Rh3 Ti7 [P6₃mc, hexagonal] | ML-r²SCAN | shear modulus: 41 GPa
α-In₂Se₃ monolayer (octahedral In down)/ZrSiS | ML-r²SCAN+rVV10 | unrelaxed work of separation: 0.3 J/m²